Learned estimates of DFT results for real and hypothetical materials:

PaAl3Fe3Pt2S9 [Cmcm]
functional: ML-HSE
predicted electronic band gap: 0.80 eV

amorphous Ga2TeS7
functional: an ML model of a learned potential
mass density: 3.10 g cm⁻³

amorphous Hf73Lu16Al11 oxynitride with 6% N
functional: ML-r²SCAN
remark: a learned potential made the glass
static dielectric constant: 18.1

HfZr2Al4C6 [R-3m]
functional: ML-r²SCAN
predicted electronic band gap: 0.00 eV

orthorhombic Ce4Ag2GeTe6Se2S [Pmmn, no. 59], missing silver atom, growth conditions most conducive to defect formation
functional: ML-r2SCAN+rVV10 with HSE06 band edges
remark: further charges may be stable
energy of defect formation with the Fermi level at the gap centre: 0.13 eV

tetragonal Fe4Pd5Ni4 [I4/m, no. 87]
functional: ML-r²SCAN
free-carrier plasma frequency: 5.09 eV

tetragonal In16Sb16S3O3 [P4/mmm, no. 123]
functional: ML-HSE
predicted electronic band gap: 0.00 eV

tetragonal Lu2BiO2 [I4/mmm, no. 139], (103) face
functional: an ML model of the study of adsorption in HSE06+D4 (starting from r2SCAN's structures)
H adsorption energy (HSE06+D4): -0.16 eV